Estimates, from a fitted model

For each compound: ML-estimated index of refraction; ML-estimated modulus of compression [GPa]; ML-estimated band gap E_g [electron volts]; ML-estimated Debye temperature [K]
Sb2Mo3O9 2.4, 78, 1.1, 363
Li8Zn2MoCl6O6 1.7, 34.5, 3.7, 330
Sc0.98Y0.02NbO4 2.2, 189, 4.8, 541
cubic Mn3Al2(SiS4)3 (Ia-3d, no. 230) 2.5, 68, 2.7, 383
CaZn(SiSe3)2 2.5, 39.7, 2.7, 236
Y4Ta6Cu9O30 2.1, 116, 2.4, 405
CdSnSb2 3.3, 47.9, 0.09, 197
Hg3Zr3SO12 2.0, 126, 3.6, 298